Estimates from a network trained on simulations (not simulated directly)

With ML-r2SCAN, we obtain for Na$_{5}$PaS$_{5}$ (#12) (at 300 kelvin) a lattice heat conductivity of 2.95 W/(m·K).

Calculations on TcZnTi2 (#38) with ML-revTPSS yield a total DOS at the Fermi energy of 0.81 per eV per atom.

Calculations on the trigonal Ac$_{2}$O$_{3}$ (0001)/orthorhombic NiFe$_{2}$O$_{4}$ (011) [spinel (111)] interface with ML-r2SCAN+rVV10 yield an interfacial dipole shift of -1.12 eV.

Calculations on Eu(N$_{3}$)Cl (#6) with ML-r2SCAN yield a slope of E$_{g}$ versus pressure of -33 meV/GPa.

Calculations on Al3VMo3C6O9 (Cc) with ML-r2SCAN+U yield a maximum local magnetic moment of 1.73 μ_B.

Calculations on Nb$_{2}$AlO (#194) with ML-r2SCAN yield an equivalent Debye temperature for the first phonon frequency moment of 526 K.

Calculations on GaSi$_{6}$P$_{3}$N$_{14}$ (#14) with ML-r2SCAN+SOC yield a spin-splitting coefficient α for conduction electrons of 0.0000 eV Å.

Calculations on Rb$_{3}$BiP$_{4}$O$_{7}$ (#2) with ML-DD-r2SCANH with spin-orbit coupling yield a minimum direct energy gap less the fundamental gap with the dielectric-dependent hybrid DD-r²SCANH of 0.020 eV.